Machine-learning estimates for known or invented materials (not first-principles results).

[ML-r²SCAN] SbN9 (space group P21/c): G-modulus = 8.5 GPa